Surrogate-model predictions

Task: estimate the ML-estimated r2SCAN+rVV10 result for Hf₂Si(001) [I4/mcm] on a SrTe(100) [Fm3̄m] substrate (remark: this method failed a lab check: work of separation).
Answer: work of separation (WoS) 1.26 J/m2